| Crystal | Space group | System | Method | Remark | Result |
|---|---|---|---|---|---|
| Ba2CuF6 | Cmce | (100) surface, from the bulk band edges | ML-DFT-HSE06 | - | valence band maximum below the vacuum level 8.5 eV |
| ZnSe/Zn₀.₅₆₂₅Mg₀.₄₃₇₅Se, coherently strained to (001)-oriented In₀.₄₃₇₅Al₀.₅₆₂₅As | - | - | ML-HSE06 with spin–orbit coupling | this method failed a lab check | band offset VBM(first layer) − VBM(second layer) 0.4 eV |
| Cs₂U₂MnCdTe₃S₃ | P2₁/m | - | ML-DFT-r2SCAN | - | predicted band gap 0.3 eV |
| film of Sc₀.₇Al₀.₃O₁.₅ on InGaAs₂ | - | - | ML-r²SCAN with hybrid band edges | a learned potential made the glass; this method failed a lab check | band offset CBM(insulator) − CBM(semiconductor) 3.0 eV |
| IrGe/c-BN(110) Schottky junction | - | - | ML-DFT-r2SCAN | - | areal energy density of the interface 3.8 J/m² |
| amorphous Nb70Si21Ge9 oxide | - | - | ML-r²SCAN+rVV10 | a learned potential made the glass | E_form -2.8 eV per atom |
| P (phosphorus) | R3̄m | dilute Mo impurity | ML-r²SCAN+rVV10 | - | E_sol relative to the pure solute element 0.8 eV |
| amorphous Ge15Te73S12 | - | - | ML-r²SCAN+rVV10 | a learned potential made the glass | mass density ρm 5.2 g/cm³ |
| hexagonal Co(0001)/hexagonal BaAgSb(0001) | - | - | ML-r²SCAN+rVV10 with HSE06 band edges | this method failed a lab check | ΦBn 0.8 eV |
| Lu₂FeCO₆ | P2₁/c | - | ML-DFT-HSE06 | - | high-frequency dielectric constant ε∞ 3.8 |
| Ca₆Co₃Cu₁₆Ag₃B₈ | Cmmm | - | ML-DFT-r2SCAN | - | plasma frequency 2.9 eV |
| columbite-type zinc metavanadate | - | single Zn ↔ V site swap, charge: 0 | ML-DFT-r2SCAN | - | energy required to interchange two atoms on nearby lattice sites 1.6 eV |
| P63/mmc CuS(0001) on P63/mmc InSe(0001) | - | - | ML-r²SCAN+rVV10 | this method failed a lab check | separation work 0.5 J/m² |
| BaNa₄SrCe₂O₈ | I4/m | - | ML-DFT-r2SCAN | - | predicted band gap 2.6 eV |
| cubic Ti₂C(100)/B3 AlSb(110) | - | - | ML-r²SCAN+rVV10 with HSE06 band edges | this method failed a lab check | ΦBn 0.8 eV |
| In₂VO₄(PO₄) | I4̄m2 | (100) facet | ML-DFT-r2SCAN | - | valence band maximum below the vacuum level 8.0 eV |
| C12H28N12O2 | P-1 | - | ML-r²SCAN+rVV10 | - | formation energy from the elements -0.2 eV per atom |
| LaScO₃/BaTiO₃, coherently strained to (001)-oriented LaScO₃ | - | - | an ML model of a dielectric-dependent hybrid with spin–orbit coupling | this method failed a lab check | band offset VBM(first layer) − VBM(second layer) -0.4 eV |
| Sr2Sb2O7 | Imma | (011) surface, from the bulk band edges | ML-DFT-HSE06 | - | valence band maximum below the vacuum level 7.2 eV |
| BaYAgSe₃ | P2₁/m | - | ML-r²SCAN+rVV10 | - | mh* 0.8 mₑ |
| Cs₂ZnS₂ | Ibam | - | ML-r²SCAN+rVV10 | without LO-TO splitting | ω_max(Γ) 293 cm⁻¹ |
| LiCdAs | F-43m | - | ML-DFT-r2SCAN | without LO-TO splitting | ω_max(Γ) 274 cm⁻¹ |
| Rb₂HgCd₂Te₄ | Ima2 | - | ML-DFT-r2SCAN | - | high-frequency dielectric constant ε∞ (r2SCAN) 6.2 |
| amorphous Se62Ga26W12 oxide | - | - | ML-r²SCAN with HSE06's shift | a learned potential made the glass; this method failed a lab check | predicted Tauc-plot optical bandgap 4.3 eV |